{"formula": "interface between NiAl(110) and Li2SiO3(100)", "xc": "ML-r2SCAN+rVV10", "remark": "this method failed a lab check", "reversible work per unit area to separate the interface into two free surfaces [J m-2]": 0.50}
{"formula": "BaMg2P2", "sg": "P-3m1", "case": "P vacancy", "xc": "ML-DD-RSH-CAM", "remark": "further charges may be stable", "transition level ε(+1/0) measured from the VBM [eV]": 1.94}